Q: What does ML-r²SCAN give for AsCr8P2Ru9W4 (No. 2)?
A: The plasma frequency is 1.77 eV.

Task: estimate the ML-r²SCAN result for La3PdZn3 (No. 12).
Answer: plasma frequency 2.51 eV

Task: estimate the ML-r²SCAN result for YAg3Ge2 (C2/m).
Answer: plasma frequency 3.46 eV

Q: What does ML-r²SCAN give for GaGeRh2Sc (No. 107)?
A: The plasma frequency is 4.60 eV.